Machine-learning estimates, not calculations

## α-GaN, complex of chlorine replacing nitrogen and manganese replacing gallium
ML-HSE06 hybrid DFT results
binding energy (positive if they attract) (Cl_N(+2) + Mn_Ga(-1) → Cl_N–Mn_Ga(+1)): 1.49 eV

## 4H-SiC, complex of arsenic replacing silicon and sulfur replacing carbon
ML-predicted HSE06 hybrid DFT results
binding energy (positive if they attract) (between neutral defects): 1.05 eV